Approximate values from a learned model for real and hypothetical materials.

Task: estimate the ML-r2SCAN+rVV10 result for a P3̄m1 MgO₂H₂(0001)/F4̄3m TaRuSb(110) junction (remark: this method failed a lab check).
Answer: work of separation per unit area 0.69 J m-2

Q: What does ML-r2SCAN+rVV10 give for the (010) surface of Sr2Se·5H2O (space group Cmcm)?
A: The ionization potential is 4.94 eV.

Q: What does ML-r²SCAN give for Ge and Ga on each other's sites in La2Ga3Ge (space group F4132) (charge: 0)?
A: The swap energy ΔE_swap for two nearby atoms is 0.26 eV.

Q: What does ML-HSE give for Li on the Sr site (Li(Sr)) in SrCaSn (space group No. 62) (remark: further charges may be stable)?
A: The charge-state transition level (-/0) referenced to the VBM is 0.00 eV.